amorphous Ge56Si22Ti22 oxide
functional: ML-r2SCAN+rVV10
remark: a learned potential made the glass
density: 3.3 g/cm³

amorphous Al84Hf9Ba7 oxide
functional: ML-r2SCAN+rVV10
remark: a learned potential made the glass
density: 4.1 g/cm³

amorphous Sb48Ge44Te8
functional: ML-r2SCAN+rVV10
remark: a learned potential made the glass
density: 5.8 g/cm³

a-Si34.9Mg3.5O38.2N23.4
functional: ML-r2SCAN+rVV10
remark: a learned potential made the glass
density: 2.7 g/cm³

a-Nb22.8Al7.2B6.1O37.7N26.2
functional: ML-r2SCAN+rVV10
remark: a learned potential made the glass
density: 4.5 g/cm³

amorphous Zn50Ge37Si13 oxide
functional: ML-r2SCAN+rVV10
remark: a learned potential made the glass
density: 4.6 g/cm³

a-Si28.6Mg3.1Al3.1O65.1
functional: ML-r2SCAN+rVV10
remark: a learned potential made the glass
density: 2.3 g/cm³

amorphous B54La30Nb16 oxide
functional: ML-r2SCAN+rVV10
remark: a learned potential made the glass
density: 4.3 g/cm³

amorphous MoHfNi alloy (atomic ratio Mo:Hf:Ni = 48:31:21)
functional: ML-r2SCAN
remark: a learned potential made the glass
density: 11.6 g/cm³

amorphous In98Al2 oxide
functional: ML-r2SCAN+rVV10
remark: a learned potential made the glass
density: 6.8 g/cm³

amorphous W69Zn26Hf5 oxide
functional: ML-r2SCAN+rVV10
remark: a learned potential made the glass
density: 5.8 g/cm³

amorphous Y66La34 oxynitride with 9% N
functional: ML-r2SCAN+rVV10
remark: a learned potential made the glass
density: 5.5 g/cm³

a-SiTeS (atomic ratio Si:Te:S = 18:43:39)
functional: ML-r2SCAN+rVV10
remark: a learned potential made the glass
density: 3.8 g/cm³

amorphous Hf76Cu18Si6 oxide
functional: ML-r2SCAN+rVV10
remark: a learned potential made the glass
density: 8.7 g/cm³

a-GeAsTeS (atomic ratio Ge:As:Te:S = 7:32:50:11)
functional: ML-r2SCAN+rVV10
remark: a learned potential made the glass
density: 5.0 g/cm³

a-Al20.4Ta16.1O48.9N14.6
functional: ML-r2SCAN+rVV10
remark: a learned potential made the glass
density: 6.2 g/cm³

a-GeSbS (atomic ratio Ge:Sb:S = 49:14:37)
functional: ML-r2SCAN+rVV10
remark: a learned potential made the glass
density: 4.3 g/cm³

amorphous Hf67Ge17Si16 oxide
functional: ML-r2SCAN+rVV10
remark: a learned potential made the glass
density: 7.3 g/cm³

amorphous CoTi alloy (atomic ratio Co:Ti = 59:41)
functional: ML-r2SCAN
remark: a learned potential made the glass
density: 7.0 g/cm³

a-GeTeSe (atomic ratio Ge:Te:Se = 20:41:39)
functional: ML-r2SCAN+rVV10
remark: a learned potential made the glass
density: 4.9 g/cm³

a-AsSeS (atomic ratio As:Se:S = 7:63:30)
functional: ML-r2SCAN+rVV10
remark: a learned potential made the glass
density: 3.6 g/cm³

a-Ga13.2Sn10.8Ta9.8O66.1
functional: ML-r2SCAN+rVV10
remark: a learned potential made the glass
density: 6.6 g/cm³

a-La15.2Te8.2Ga7.4Si6.3O62.9
functional: ML-r2SCAN+rVV10
remark: a learned potential made the glass
density: 5.3 g/cm³

amorphous FeYSiB alloy (atomic ratio Fe:Y:Si:B = 46:32:10:12)
functional: ML-r2SCAN
remark: a learned potential made the glass
density: 5.5 g/cm³